Be in Cu at 850 K; ML-DFT (r2SCAN); Gibbs free energy of grain boundary segregation: -0.40 eV
Cu host with O solute at T = 450 K; ML-DFT (r2SCAN); Gibbs free energy of grain boundary segregation: -0.88 eV
Au host with B solute at T = 600 K; ML-DFT (r2SCAN); Gibbs free energy of grain boundary segregation: -0.24 eV
Br in Ir at 850 K; ML-DFT (r2SCAN); Gibbs free energy of grain boundary segregation: -1.73 eV
Be in Pt at 750 K; ML-DFT (r2SCAN); Gibbs free energy of grain boundary segregation: -0.37 eV
Br in Ni at 800 K; ML-DFT (r2SCAN); Gibbs free energy of grain boundary segregation: -1.24 eV
Al host with W solute at T = 850 K; ML-DFT (r2SCAN); Gibbs free energy of grain boundary segregation: -0.35 eV
Ru host with Pb solute at T = 550 K; ML-DFT (r2SCAN); Gibbs free energy of grain boundary segregation: -1.02 eV